A machine-learned model estimated all of the following values to approximate the stated functional; they are not calculations or measurements. Some random noise has been added.

The ML-r2SCAN meta-GGA relaxed separation work (lower of the values for leaving the impurity on the film or on the substrate) for the Ag(111)/TaN-terminated Ta2N(-12-11) boundary decorated with a sheet density of 2.9e14 S atoms per cm² (remark: not checked against measurements) is 1.2 J/m².
Result for the Ni(001)/tetragonal zirconia-type HfO2(101) interface with 2.2 atoms of B per square nanometre (remark: not checked against measurements), ML-r2SCAN meta-GGA level, relaxed interfacial work of separation: 1.20 J/m².
Result for the interface between Cu(001) and rock salt-type TaN(001) containing 0.62 ML of Cr (remark: not checked against measurements), ML-r2SCAN meta-GGA level, work of separation (relaxed, with the impurity staying on whichever surface gives the lower energy): 3.1 J/m².
Note on Ta-terminated Ta2B(001) coated with Y(0001), with Mn at a coverage of 1.33 ML at the boundary (remark: not checked against measurements): interfacial work of separation with ML-r2SCAN meta-GGA is 3.4 J/m².
What does ML-r²SCAN+rVV10 give for the relaxed separation work of Ag(111) on Ni2B(112) with 2.8 atoms of N per square nanometre between them (remark: this method has passed no lab check, and failed one on pairs that react)? 1.93 J/m².
If you need the interfacial work of separation for Al(001) on B-terminated AlB2(0001) with 1.1e15 Ti atoms per square centimetre between them (remark: this method has passed no lab check, and failed one on pairs that react), ML-r²SCAN+rVV10 gives 4.18 J/m².
ML-r2SCAN meta-GGA puts the relaxed work of separation (cost per unit area of detaching the film, with the impurity on the more favourable face) for Ba(110) on Ta2C(01-11) with 7.9 atoms/nm² of Al trapped beneath the film (remark: not checked against measurements) at about 1.88 J/m².
The ML-r2SCAN meta-GGA value of the work of separation (relaxed separated slabs minus the joined interface, per unit area, with the impurity on its preferred side) for an overlayer of Co(0001) on ScPO4(100) with S at a coverage of 0.57 ML at the buried interface (remark: not checked against measurements) is about 0.3 J/m².
Within the ML-r²SCAN+rVV10 approximation, the work of adhesion (energy per area to part the interface into relaxed surfaces, leaving the impurity where the energy is lower) for the Ag(001)/tetragonal zirconia-type ZrO2(001) interface after the addition of 6.2 C atoms per square nanometre (remark: this method failed a lab check: a work of adhesion's change between two substrates) takes the value about 0.4 J/m².
The table lists the ML-r2SCAN meta-GGA relaxed separation work for the Cr(110)/Y2SiO5(001) interface after the addition of Mg at 2/3 monolayer coverage (remark: not checked against measurements) as 0.9 J/m².
[ML-r2SCAN meta-GGA] The relaxed separation work (lower of the values for leaving the impurity on the film or on the substrate) for the interface between Rh(111) and α-cristobalite-type SiO2(101) containing a sheet density of 1.3e15 O atoms per cm² (remark: not checked against measurements) is 0.1 J/m².
ML-r2SCAN meta-GGA relaxed work of adhesion for a layer of Cr(110) on a substrate of VSi-terminated V3Si(001) with B impurities at 8.4e14 cm⁻² sandwiched between them (remark: not checked against measurements): 4.8 J/m².
Within the ML-r²SCAN+rVV10 approximation, the work of separation for Cd(0001) on Ti2N(110) with 1.2e15 atoms/cm² of H between them (remark: this method has passed no lab check, and failed one on pairs that react) takes the value 0.98 J/m².
The relaxed separation energy per unit area that ML-r²SCAN+rVV10 assigns to Ti(0001) deposited over a sheet density of 4.1e14 P atoms per cm² on ZnF2(100) (remark: this method has passed no lab check, and failed one on pairs that react) is 2.2 J/m².
Going by ML-r2SCAN meta-GGA, the relaxed work of adhesion for Pt(001) on α-cristobalite-type SiO2(111) with S at an areal density of 3.8 nm^-2 between them (remark: not checked against measurements) should be about 0.1 J/m².
With ML-r²SCAN+rVV10, the relaxed work of adhesion for the Bi(0001)/TaN-terminated tungsten carbide-type TaN(10-11) junction incorporating a sheet density of 8.9e14 B atoms per cm² (remark: this method has passed no lab check, and failed one on pairs that react) is 1.2 J/m².
The value we adopt for the ML-r²SCAN+rVV10 relaxed film-substrate work of separation of a film of Nb(110) on LaOCl(001) with a sheet density of 1.0e15 B atoms per cm² at the interface (remark: this method failed a lab check: a work of adhesion's change between two substrates) is 0.8 J/m².
